ML-r2SCAN with HSE06's shift gives amorphous O64Al36 oxide (remark: a learned potential made the glass; this method failed a lab check) a refractive index at 633 nm of 1.675.
ML-r2SCAN with HSE06's shift predicts that glassy 90.9ZnO·8.1SnO2·1Al2O3 (remark: a learned potential made the glass; this method failed a lab check) has a refractive index at 633 nm of 2.077.
ML-r2SCAN with HSE06's shift gives glassy 77.3SnO2-19.6In2O3-3.1Ta2O5 (mol%) (remark: a learned potential made the glass; this method failed a lab check) a refractive index at 633 nm of 2.089.
ML-r2SCAN with HSE06's shift predicts that amorphous Si67Y28Ni5 oxide (remark: a learned potential made the glass; this method failed a lab check) has a refractive index at 633 nm of 1.648.
ML-r2SCAN with HSE06's shift gives glassy 74.3SiO2-9.3La2O3-16.4ZrO2 (mol%) (remark: a learned potential made the glass; this method failed a lab check) a refractive index at 633 nm of 1.680.
ML-r2SCAN with HSE06's shift gives glassy 76ZnO·20WO3·4ZrO2 (remark: a learned potential made the glass; this method failed a lab check) a refractive index at 633 nm of 2.020.
ML-r2SCAN with HSE06's shift gives amorphous Al73La27 oxynitride with 40% N (remark: a learned potential made the glass; this method failed a lab check) a refractive index at 633 nm of 2.012.
ML-r2SCAN with HSE06's shift gives amorphous Si49Ca32Y12Ti7 oxide (remark: a learned potential made the glass; this method failed a lab check) a refractive index at 633 nm of 1.701.
ML-r2SCAN with HSE06's shift gives amorphous Si53Hf31Al16 oxide (remark: a learned potential made the glass; this method failed a lab check) a refractive index at 633 nm of 1.676.
ML-r2SCAN with HSE06's shift predicts that amorphous Se61W20Ga19 oxide (remark: a learned potential made the glass; this method failed a lab check) has a refractive index at 633 nm of 1.883.
ML-r2SCAN with HSE06's shift gives amorphous Si60Zr40 oxide (remark: a learned potential made the glass; this method failed a lab check) a refractive index at 633 nm of 1.728.
ML-r2SCAN with HSE06's shift predicts that glassy 46.5Al2O3-42.5SiO2-11Y2O3 (mol%) (remark: a learned potential made the glass; this method failed a lab check) has a refractive index at 633 nm of 1.667.
ML-r2SCAN with HSE06's shift gives amorphous Sr94B6 oxide (remark: a learned potential made the glass; this method failed a lab check) a refractive index at 633 nm of 1.865.
ML-r2SCAN with HSE06's shift predicts that amorphous Al55Hf29La16 oxide (remark: a learned potential made the glass; this method failed a lab check) has a refractive index at 633 nm of 1.874.
ML-r2SCAN with HSE06's shift gives glassy 61.9ZrO2-29Sc2O3-9SrO (mol%) (remark: a learned potential made the glass; this method failed a lab check) a refractive index at 633 nm of 2.122.
ML-r2SCAN with HSE06's shift gives glassy 55.8SnO2-16.3In2O3-27.9SiO2 (mol%) (remark: a learned potential made the glass; this method failed a lab check) a refractive index at 633 nm of 1.931.